{"formula": "melt-quenched amorphous Si0.38B0.34Zr0.28O1.83", "xc": "ML-r²SCAN+rVV10", "remark": "a learned potential made the glass", "density [g/cm³]": 3.03}
{"formula": "amorphous Al50B37Zr13 oxide", "xc": "ML-r²SCAN+rVV10", "remark": "a learned potential made the glass", "density [g/cm³]": 3.14}
{"formula": "amorphous Fe8Se52S40", "xc": "ML-r²SCAN+rVV10", "remark": "a learned potential made the glass", "density [g/cm³]": 3.43}
{"formula": "a-Al31Ga11Ni46Si12", "xc": "ML-DFT-r2SCAN", "remark": "a learned potential made the glass", "density [g/cm³]": 6.10}
{"formula": "melt-quenched amorphous W0.69Hf0.31O2.69", "xc": "ML-r²SCAN+rVV10", "remark": "a learned potential made the glass", "density [g/cm³]": 6.13}
{"formula": "melt-quenched amorphous Bi8S34Si45Te13", "xc": "ML-r²SCAN+rVV10", "remark": "a learned potential made the glass", "density [g/cm³]": 3.10}
{"formula": "a-B5Co74Y21", "xc": "ML-DFT-r2SCAN", "remark": "a learned potential made the glass", "density [g/cm³]": 7.15}
{"formula": "amorphous Ga63In19Mg18 oxide", "xc": "ML-r²SCAN+rVV10", "remark": "a learned potential made the glass", "density [g/cm³]": 5.27}
{"formula": "melt-quenched amorphous Y0.36Nb0.28Hf0.18Zr0.18O1.96", "xc": "ML-r²SCAN+rVV10", "remark": "a learned potential made the glass", "density [g/cm³]": 5.95}
{"formula": "amorphous Hf53Zr23P16Ta8 oxide", "xc": "ML-r²SCAN+rVV10", "remark": "a learned potential made the glass", "density [g/cm³]": 7.11}
{"formula": "a-B15Co78Ti7", "xc": "ML-DFT-r2SCAN", "remark": "a learned potential made the glass", "density [g/cm³]": 8.16}
{"formula": "melt-quenched amorphous In0.63Ga0.22Si0.15O1.575", "xc": "ML-r²SCAN+rVV10", "remark": "a learned potential made the glass", "density [g/cm³]": 5.87}
{"formula": "a-B5Co85Fe10", "xc": "ML-DFT-r2SCAN", "remark": "a learned potential made the glass", "density [g/cm³]": 8.64}
{"formula": "melt-quenched amorphous Ga31P15S26Te28", "xc": "ML-r²SCAN+rVV10", "remark": "a learned potential made the glass", "density [g/cm³]": 4.31}
{"formula": "melt-quenched amorphous Ag8As26S66", "xc": "ML-r²SCAN+rVV10", "remark": "a learned potential made the glass", "density [g/cm³]": 3.32}
{"formula": "a-Si14Ta18Zr68", "xc": "ML-DFT-r2SCAN", "remark": "a learned potential made the glass", "density [g/cm³]": 7.81}